# A fitted model's guesses for possibly hypothetical materials (not first-principles results)

According to ML-r2SCAN+U and HSE06, CrFeTeO6 (space group Pc) has a static dielectric constant of 15. According to ML-r2SCAN, WCa2O5 (space group P4mm) has a static dielectric constant of 10. At the ML-HSEsol level, Cd2Ca2TeSe3 (space group C2) shows a static dielectric constant of 8. According to ML-r2SCAN, HfSc7I3F22 (space group P-1) has a static dielectric constant of 10. According to ML-r2SCAN, Heusler TiFe2Si has a static dielectric constant of 49. According to ML-r2SCAN, BaSbF7 (space group Cmcm) has a static dielectric constant of 7. According to ML-r2SCAN, GaCuSeO (space group I212121) has a static dielectric constant of 13. At the ML-r2SCAN+U and HSE06 level, TiAl2NiO6 (space group P-1) shows a static dielectric constant of 14. According to ML-r2SCAN+U and HSE06, FeSrAsO5 (space group C2/c) has a static dielectric constant of 14. At the ML-r2SCAN level, Zn7BeSi7GeP16 (space group P-1) shows a static dielectric constant of 11. According to ML-r2SCAN, AlGaW3O12 (space group Pbcn) has a static dielectric constant of 7. According to ML-r2SCAN, K4CuAgH12Ir2 (space group P63) has a static dielectric constant of 7. According to ML-HSE06, AlLaSrO4 (space group R3m) has a static dielectric constant of 26. According to ML-r2SCAN, ZnCaGeO4 (space group Cmcm) has a static dielectric constant of 9. According to ML-r2SCAN, MgSrSi (space group Pnma) has a static dielectric constant of 28. According to ML-r2SCAN and r2SCAN+rVV10, Au3Tl5LaCl11 (space group C2/m) has a static dielectric constant of 12. At the ML-r2SCAN and r2SCAN+rVV10 level, Ga3SbAs2 (space group I-4m2) shows a static dielectric constant of 15. According to ML-r2SCAN, YbPbO4 (space group C2/c) has a static dielectric constant of 19. According to ML-r2SCAN, YBiAu2C2O2 (space group P-1) has a static dielectric constant of 20. According to ML-r2SCAN, Ga4Sc4Sr8O19 (space group Cm) has a static dielectric constant of 21. According to ML-r2SCAN and r2SCAN+rVV10, CdMgS2 (space group P-4m2) has a static dielectric constant of 7. According to ML-r2SCAN+rVV10, Si3Se4N2H2 (space group I-42m) has a static dielectric constant of 5.7. At the ML-r2SCAN and r2SCAN+rVV10 level, Zn4NaSb7 (space group I-43m) shows a static dielectric constant of 24. At the ML-B3LYP level, Ni2ZnTeSe2 (space group Cmc21) shows a static dielectric constant of 13. According to ML-r2SCANh, BiAgSe2 (space group I-42d) has a static dielectric constant of 20. According to ML-r2SCAN, C4H6CdO2S4 (space group C2/c) has a static dielectric constant of 5.3. According to ML-r2SCAN+U, with HSE06's ε∞, V2AlMn3BO13 (space group Pmn21) has a static dielectric constant of 13. At the ML-r2SCAN and PBEsol+U level, BiOsO4 (space group P21/c) shows a static dielectric constant of 73. According to ML-r2SCAN+rVV10, NaGeSbTe3 (space group P3m1) has a static dielectric constant of 136. According to ML-r2SCAN and r2SCAN+rVV10, Fe2InMn2Li2Sb5 (space group C2) has a static dielectric constant of 22. According to ML-r2SCAN+U and HSE06, Re2TaNi2BiO14 (space group P3) has a static dielectric constant of 11. At the ML-r2SCAN level, BeTiB2O6 (space group R-3) shows a static dielectric constant of 17.